Machine-learning estimates, not calculations

4H-CSi in P63mc, vanadium substitutional on silicon paired with the vanadium interstitial by surrogate HSE (remark: shallow levels aren't counted) -> transition level ε(+1/0) measured from the VBM 1.74 eV
monoclinic HfO2 in P21/c, Br on O's site next to interstitial N by surrogate HSE06 -> complex binding energy for total charge -2 1.24 eV
Al2O3 in R-3c, C(O) diffusing via V(O) carrying total charge +2, corundum by ML-predicted HSE06 -> migration barrier 2.69 eV
wurtzite AlN, complex of Li at an Al site and interstitial Mn by ML-predicted HSE06 (remark: shallow levels aren't counted) -> E(+3/+2) − E_VBM 0.73 eV